# A fitted model's guesses for possibly hypothetical materials (not first-principles results)

Calculations on F2ScAg (No. 44) with ML-r²SCAN yield an interband ε2 (2 eV) of 2.78.

Calculations on KNiPS4 (Pna21) with ML-r²SCAN+U and HSE06 yield a largest clamped film e31f of 0.167 C/m².

With ML-r²SCAN+rVV10, we obtain for Bi2TeS2 (Cm) (at 300 K) an isochoric heat capacity of 1.34 MJ/(m³ K).

With ML-r²SCAN, we obtain for Ti8Si (No. 164) a resistivity times mean free path along best axis of 18.3 ×10⁻¹⁶ Ω m².

With ML-r²SCAN+rVV10, we obtain for Sr4Zn3Sb8 (No. 121) an interband ε2 (1.25 eV) of 5.42.

With ML-r²SCAN, we obtain for NaSnF5 (No. 15) a density of 3.58 g/cm³.

With ML-r²SCAN, we obtain for Ca3GaN3 (No. 10) a vibrational free energy (298 K) of 27 meV/atom.

With ML-r²SCAN, we obtain for La5S6 (F-43m) a predicted least direct gap of 0.43 eV.

With ML-r²SCAN+rVV10, we obtain for Ca3P2 (Ia-3) a predicted gap slope with log volume of 0.04 eV.

With ML-r²SCAN, we obtain for MgUSe3 (No. 62) an interband ε2 (0.75 eV) of 3.91.

With ML-r²SCAN with HSE06 band edges, we obtain for the gallium vacancy in GaVO4 (No. 88) (in the growth environment that most promotes this defect) (remark: further charges may be stable) a formation energy with Fermi level at valence band top (charge -1) of 6.93 eV.

Calculations on Rb3Ag2Br3Cl2 (No. 139) with ML-r²SCAN + SOC yield a valence spin splitting of 0.00 meV.

With ML-r²SCAN+rVV10, we obtain for Li9CoSi6O18 (No. 148) a cohesive energy of 5.62 eV/atom.

Calculations on Ca2AlCrO5 (No. 46) with ML-HSE yield a predicted band gap with spin-orbit coupling of 4.06 eV.

Calculations on MgCuZnSc (No. 99) with ML-r²SCAN yield a reflectance (dip in reflectance) of 45.6 %.

With ML-r²SCAN+rVV10, we obtain for ScS2 (No. 2) (T = 300 K) a frequency below which heat is carried (90%) of 192 cm-1.

With ML-r²SCAN+rVV10, we obtain for C4H12AgNGa5 (No. 9) a bulk over shear modulus of 2.10.

With ML-HSE, we obtain for NaLuSe2 (No. 166) a predicted least direct gap with spin-orbit coupling of 3.66 eV.

With ML-r²SCAN, we obtain for RaLa2O4 (No. 63) a mean sound speed of 2.50 km/s.

Calculations on CdZn3S4 (No. 215) with ML-r²SCAN yield a strongest infrared line of 246 cm-1.

With ML-r²SCAN, we obtain for K4Ba4LaNb7O23 (No. 119) an interband ε2 (3 eV) of 0.352.

With ML-r²SCAN shifted to the HSE06 gap, we obtain for Ba6Rh5O15 (No. 155) an onset of direct absorption at 1 per μm of 1.54 eV.

Calculations on Zr5Fe4Pt3Rh2 (No. 51) with ML-r²SCAN yield a spin polarisation at Fermi level of -19 %.

Calculations on Sr14Pa7Mn8PtO46 (No. 14) with ML-r²SCAN+U yield a distance to the next valence band of its spin of 0.032 eV.